Surrogate-model predictions

Crystal  Space group  Case  Functional  Result
cuprite Cu2O  -  one F atom in place of a host O atom in the first coordination shell of the Ge_Cu substitutional defect  ML-predicted HSE06  binding energy (positive if they attract) (between neutral defects) 1.73 eV
zincite (ZnO)  -  nearest-neighbour pair of a vacancy on the Zn sublattice and the Ba_Zn substitutional defect  ML-predicted HSE06  binding energy (positive if they attract) (Fermi level at mid-gap) 0.82 eV
wurtzite BeO  P63mc  one Na atom in an interstitial position with As substituting for Be as its nearest neighbour  ML-HSE06  equilibrium binding energy at the conduction band's bottom 1.57 eV
alpha-gallium nitride  -  N-site O complexed with an interstitial vanadium atom  estimated HSE  Eb for Fermi level at the valence band maximum (positive means attraction) -1.8 eV
monoclinic HfO2  P21/c  nearest-neighbour pair of Al on the Hf sublattice and the Hf vacancy  ML-HSE06  binding energy (positive if they attract) (Al_Hf(0) + v_Hf(0) → Al_Hf–v_Hf(0)) 1.17 eV
4H-SiC  -  complex of Se substituting for C and Mg on the Si sublattice at nearest-neighbour separation  ML-estimated HSE06  binding energy associated with Mg_Si(-2) + Se_C(+2) → Mg_Si–Se_C(0) 2.67 eV
CaF2  Fm-3m  Cd on Ca's site next to Mg on Ca's site  ML-estimated HSE06  binding energy with the Fermi level at mid-gap 0.18 eV
HfZrO4  Pc  vacant Zr site paired with one In atom in place of a host Zr atom at nearest-neighbour distance, an ordered alloy  ML-predicted HSE06  binding energy of the pair in charge state 0 0.83 eV
SiGe, ordered as zinc blende (the real alloy is random)  -  N on Si's site next to interstitial O  ML-predicted HSE06  binding energy at E_F = the valence band's top 0.63 eV
cubic Sc2O3  Ia-3  extra, interstitial sodium atom beside tantalum in place of one scandium atom  estimated HSE06  binding energy of the complex formed via Ta_Sc(+2) + Na_i(+1) → Ta_Sc–Na_i(+3) -0.33 eV
α-Al2O3  R-3c  Ta_Al-Y_Al pair  ML-predicted HSE06  binding energy of the pair in charge state -2 0.83 eV
InGaZnO4  P2/m  complex of titanium in place of one gallium atom and a zinc interstitial, an ordered alloy  ML-HSE06  neutral-state association energy 0.27 eV
rock-salt MgO  -  1NN complex of Sn on the Mg sublattice with a single Y atom replacing Mg  ML-HSE06  fixed-charge binding energy (q = +3) -0.86 eV
monoclinic ZrO2  -  Fe at an interstitial site immediately neighbouring a single Cl atom replacing O  surrogate HSE06  binding energy of the neutral pair 0.45 eV
silicon  -  nearest-neighbour pair of N substituting for Si and interstitial Fe  ML-estimated HSE06  binding energy (positive if they attract) (N_Si(-1) + Fe_i(0) → N_Si–Fe_i(-1)) 1.14 eV
tungstenite (WS2)  P63/mmc  arsenic at a tungsten site paired with rhenium at a tungsten site  surrogate HSE06  binding energy, neutral complex from neutral partners 1.29 eV
ZrSiO4  I41/amd  P on the O site next to a Ti_Si substitution  ML-estimated HSE06  binding energy for E_F pinned at mid-gap 0.29 eV
zinc-blende InP  -  complex of an extra, interstitial chromium atom and an oxygen interstitial  ML-estimated HSE06  binding energy (positive if they attract) (Cr_i(0) + O_i(0) → Cr_i–O_i(0)) 0.37 eV
β-Si3N4  -  first-neighbour pair formed by an interstitial Li atom and Lu substituting for Si  estimated HSE06  reaction energy gain for Lu_Si(-1) + Li_i(-1) → Lu_Si–Li_i(-2) 0.14 eV
beta-Ga2O3  C2/m  nearest-neighbour pair of one F atom in an interstitial position and one In atom in place of a host Ga atom  surrogate HSE06  binding energy (positive if they attract) (Fermi level at the conduction band's bottom) 0.25 eV
molybdenite (MoS2)  P63/mmc  As_Mo substitutional defect adjacent to one P atom in place of a host Mo atom  ML-estimated HSE06  binding energy in the neutral charge state 0.48 eV
3C-GaP  -  F at a P site paired with an In atom occupying a Ga site  surrogate HSE06  charge-conserving binding energy for F_P(-2) + In_Ga(0) → F_P–In_Ga(-2) 0.76 eV
ceria (CeO2)  Fm-3m  single Mo atom replacing Ce with one Ti atom in place of a host Ce atom as its nearest neighbour  ML-HSE06  fixed-charge binding energy for Mo_Ce(+2) + Ti_Ce(+2) → Mo_Ce–Ti_Ce(+4) 0.2 eV
zinc-blende GaAs  -  B at a Ga site next to a S_As substitution  ML-HSE06  binding energy (positive if they attract) (Fermi level at the valence band's top) -0.27 eV
C-type Y2O3  -  Na on the Y site beside an Al atom occupying an Y site  ML-HSE06  binding energy of the -2 complex 0.26 eV
rutile GeO2  -  complex of W substituting for Ge and Ni on the Ge sublattice at nearest-neighbour separation  ML-estimated HSE06  binding energy (positive if they attract) (Ni_Ge(-1) + W_Ge(+2) → Ni_Ge–W_Ge(+1)) 1.16 eV
α-quartz SiO2  -  I on O's site next to interstitial O  ML-estimated HSE06  pair binding energy at total charge +1 2.3 eV
diamond  -  extra Li atom between lattice sites immediately neighbouring the P-on-C substitution  ML-estimated HSE06  neutral binding energy 2.61 eV
w-AlN  -  one B atom in place of a host Al atom directly beside the I-on-N substitution  estimated HSE06  binding energy (positive if they attract) (B_Al(0) + I_N(+2) → B_Al–I_N(+2)) 1.39 eV
HfSiO4  I41/amd  Cu on the Si site next to a Mo_Si substitution  ML-estimated HSE06  binding energy (positive if they attract) (between neutral defects) 4.6 eV
hexagonal La2O3  P-3m1  complex of Hf at a site normally held by La and Hf at a site normally held by La at nearest-neighbour separation  ML-estimated HSE06  binding energy (positive if they attract) (Hf_La(-1) + Hf_La(+1) → Hf_La–Hf_La(0)) 0.5 eV
zinc-blende BN  -  Sc on B's site next to Y on B's site  estimated HSE06  stabilization energy of the pair in Sc_B(0) + Y_B(0) → Sc_B–Y_B(0) 0.1 eV